Estimated by a model fitted to DFT

bixbyite In2O3, Br replacing an O atom paired with a Zr_In substitution by surrogate HSE06 -> binding energy when E_F lies at mid-gap -0.52 eV
corundum (Al2O3), one Br atom in place of a host O atom adjacent to Y on the Al sublattice by estimated HSE06 (remark: shallow levels aren't counted) -> ε(+3/+2) − E_V 0.24 eV
zinc-blende ZnTe, nearest-neighbour configuration of a single N interstitial and Si on the Zn sublattice by ML-estimated HSE06 -> binding energy (positive if they attract) (Si_Zn(+2) + N_i(-1) → Si_Zn–N_i(+1)) 1.36 eV
β-Ga2O3, 1NN complex of the Cu_i defect with Si at a site normally held by Ga by ML-estimated HSE06 -> complex binding energy with E_F at mid-gap -0.27 eV
bulk hexagonal BN, nearest-neighbor pair of a C interstitial and As in place of one N atom by estimated HSE06 -> complex binding energy for total charge -2 1.41 eV
β-Si3N4, Ga on Si's site next to interstitial H by surrogate HSE06 -> binding energy (positive if they attract) (Fermi level at the conduction band's bottom) -0.46 eV
HfZrO4 (Pc), In_Zr-W_Zr complex, an ordered alloy by surrogate HSE06 (remark: shallow levels aren't counted) -> -2/-4 level below the conduction band minimum 0.42 eV
wurtzite ZnO, C on O's site next to I on O's site by ML-predicted HSE06 (remark: shallow levels aren't counted) -> +2/+1 charge-state transition energy above the VBM 0.61 eV
bixbyite Y2O3, Be on Y's site next to Ca on Y's site by estimated HSE06 -> charge-conserving binding energy for Be_Y(+1) + Ca_Y(-1) → Be_Y–Ca_Y(0) 0.77 eV
ZrN, Ru_N–V_N complex, rock-salt by ML-estimated r2SCAN -> migration enthalpy 3.98 eV
zincblende Si0.5Ge0.5 (F-43m), complex formed by a substitutional antimony impurity at the silicon site and a substitutional vanadium impurity at the germanium site, an ordered alloy by surrogate HSE06 (remark: shallow levels aren't counted) -> (0/+2) level relative to the valence band maximum 0.13 eV
monoclinic HfO2, complex of a single Ti atom replacing Hf and As at a site normally held by Hf at nearest-neighbour separation by ML-estimated HSE06 -> energy gain upon As_Hf(+1) + Ti_Hf(+1) → As_Hf–Ti_Hf(+2) 0.25 eV